Calculated results with some random noise added

At the approximate HSE06 hybrid DFT level, a Si–Sc defect pair (Si_Ga–Sc_Ga) in wurtzite GaN shows a pairing energy (Sc_Ga (q = 0) + Si_Ga (q = +1) -> (Sc_Ga–Si_Ga) (q = +1), isolated defects minus complex) of 0.19 eV.
According to approximate HSE06 hybrid DFT, a Sc–Sc defect pair (Sc_Hf–Sc_Hf) in monoclinic HfO₂ has a pairing energy (Sc_Hf (q = 0) + Sc_Hf (q = 0) -> (Sc_Hf–Sc_Hf) (q = 0), isolated defects minus complex) of 1.42 eV.
At the approximate HSE06 hybrid DFT level, Na on Mg's site next to a vacancy of Mg in MgO in Fm-3m shows a pairing energy (Na_Mg (q = -1) + v_Mg (q = +1) -> (Na_Mg–v_Mg) (q = 0), isolated defects minus complex) of 0.66 eV.
According to approximate HSE06 hybrid DFT, a Zr–Y defect pair (Zr_La–Y_La) in hexagonal La₂O₃ has a charge-state transition level (1-/1+) referenced to the VBM of 4.82 eV.
At the approximate HSE06 hybrid DFT level, a Sn–S defect pair (Sn_Ga–S_O) in monoclinic Ga₂O₃ shows a pairing energy (S_O (q = 0) + Sn_Ga (q = +1) -> (S_O–Sn_Ga) (q = +1), isolated defects minus complex) of -0.16 eV.
According to approximate r2SCAN meta-GGA, Coᵢ diffusion in rutile SnO₂ in #136 (+2 charge state, unpaired electrons: 3) has a migration barrier E_m in the [0 0 1] direction of 0.21 eV.
At the approximate HSE06 hybrid DFT level, F on O's site next to N on O's site in InGaZnO4 in P2/m (an ordered alloy) (remark: F_O–N_O(+4) may not be converged) shows a charge-state transition level (3+/4+) referenced to the VBM of 0.36 eV.
According to approximate r2SCAN meta-GGA, Hfᵢ diffusion in wurtzite BeO in #186 (+2 charge state) has a migration energy barrier E_m parallel to the (0 0 1) plane of 2.43 eV.